# Properties predicted by machine learning for materials that may not exist (not first-principles results)

ML-r²SCAN gives orthorhombic Re5Al2B2 (space group Cmce) an elastic constant (C44) of 143 GPa.
ML-r²SCAN predicts that monoclinic AgCoPS4 (space group Pc) has a largest shear thickness coupling k2 of 1 %.
ML-r2SCAN+U gives tetragonal HfCrNiSnF10 (space group I4/mmm) a hydrostatic bulk modulus of 84 GPa.
ML-DD-r2SCANH with spin-orbit coupling gives tetragonal Sr2NaNb3O10 (space group I-4m2) an excess of the least direct gap over the band gap by DD-r2SCANH of 0.31 eV.
ML-r²SCAN gives the (111) tetragonal KNaWO2F4 surface (space group P4/nmm) (from the bulk band edges) an electron affinity of 4.3 eV.
ML-r2SCAN+rVV10 predicts that triclinic C11H16N2O2GaW (space group P-1) has a formation energy with spin-orbit coupling of -0.2 eV/atom.
ML-r2SCAN+U+rVV10 predicts that Tl3FeBr5 (space group Pmma) has a magnetic moment of 0.00 μB per atom.
ML-r²SCAN gives monoclinic HfZr2Ni4P4 (space group Pm) a highest plasma frequency of 1.4 eV.